Machine-learning estimates, not calculations

1. HfZrO4 in Pc, K on Hf's site next to a vacancy of Hf, an ordered alloy: ML-predicted HSE06 association energy for K_Hf(-1) + v_Hf(-1) → K_Hf–v_Hf(-2) 1.93 eV
2. SiC in F-43m, Co_Si + V_Si complex, q = -1, 3C: surrogate r2SCAN rate-limiting migration barrier 4.09 eV
3. sapphire (Al2O3), nearest-neighbour configuration of the Sc_Al substitutional defect and substitutional La on the Al site: ML-estimated HSE06 (remark: shallow levels aren't counted) +1/0 charge-state transition energy above the VBM 0.94 eV
4. InP in F-43m, sulfur migration by the interstitial mechanism, zinc-blende, charge +2: ML-HSE06 energy barrier for diffusion (excluding formation) 1.3 eV
5. wurtzite AlN in P63mc, extra H atom between lattice sites and an extra N atom between lattice sites side by side: ML-HSE06 (remark: shallow levels aren't counted) transition level above valence band (+1/0) 1.4 eV
6. zinc-blende ZnTe, mobile interstitial Pd, q = +2: surrogate r2SCAN energy barrier for diffusion (excluding formation) 0.61 eV
7. bixbyite Y2O3, nearest-neighbour pair of one Be atom in an interstitial position and a single S atom replacing O: estimated HSE06 association energy for S_O(0) + Be_i(0) → S_O–Be_i(0) 0.37 eV
8. β-Ga2O3, Te occupying one O site and the Cu-on-Ga substitution on neighbouring sites: ML-estimated HSE06 (remark: shallow levels aren't counted) thermodynamic charge transition level (-1/-2) from the valence band 3.21 eV
9. rutile GeO2, complex of beryllium substituting for germanium and manganese at a germanium site: ML-predicted HSE06 (remark: shallow levels aren't counted) +1/0 ionization level above the VBM 0.57 eV
10. CaF2 in Fm-3m, Sr_Ca–V_Ca complex [-2], fluorite-type: ML-estimated HSE06 migration enthalpy 2.45 eV
11. α-quartz SiO2, sulfur in place of one oxygen atom beside lithium substituting for silicon: estimated HSE06 binding energy in the neutral charge state 4.91 eV
12. monoclinic ZrO2, first-neighbour pair formed by the Na interstitial and a single Ta atom replacing Zr: ML-predicted HSE06 stabilization energy of the pair in Ta_Zr(+1) + Na_i(+1) → Ta_Zr–Na_i(+2) -0.08 eV
13. CdTe in F-43m, interstitial Be atoms carrying total charge +2, zinc-blende: ML-r2SCAN migration barrier 0.68 eV
14. HfO2 in P21/c, Pd atom at an interstitial site in charge state +3, monoclinic: surrogate r2SCAN long-range migration barrier 3.55 eV
15. tetragonal SrTiO3, C on O's site next to Mg on Sr's site: ML-predicted HSE06 energy lowering upon pairing, C_O(-2) + Mg_Sr(0) → C_O–Mg_Sr(-2) 0.15 eV
16. wurtzite GaN in P63mc, Ni interstitial and a single Cl interstitial on neighbouring sites: ML-HSE06 binding energy (positive if they attract) (Cl_i(0) + Ni_i(0) → Cl_i–Ni_i(0)) 0.62 eV